Estimates, from a fitted model

# ML-estimated elastic constant C33 [gigapascals]; ML-estimated thermal conductivity [W/m·K]; ML-estimated atomic volume [Å³]
ScB2Pt2C, 420 17.2 11.91
MnAl2, 190 18.9 14.20
Zn2As6SiO19, 120 3.80 12.80
F, 11 2.33 15.15
BaZn2IF5, 57 1.11 17.44
Sn0.2Ge0.8F2, 38 1.05 16.43
CeCoGa5, 170 26.9 17.88
Ba(AgO)2, 140 1.11 18.49
YFe2B2C, 270 16.4 10.98
K3LiS2O8, 67 1.36 14.43
GaNbS4, 60 2.31 22.6
NaSbSe2O8 (P-3, no. 147), 61 2.23 14.26
Nb4Y5 (I4/m, no. 87), 120 8.9 25.2
LuNiSi (P63/mmc), 200 15.5 16.07